Approximate values from a learned model for possibly hypothetical materials:

formula; space group; system; theory; remark; result
Fm-3m lithium fluoride (100) covered by Fm-3m cobalt(100); -; -; ML-r2SCAN+rVV10 with HSE06 band edges; this method failed a lab check; n-type barrier height 5.4 eV
GeO8Zr3; No. 59; point defect Na(i); an ML model of the study of a defect (r2SCAN, against HSE06's band edges); further charges may be stable; mid-gap defect formation energy in the most favourable chemical-potential limit 3.1 eV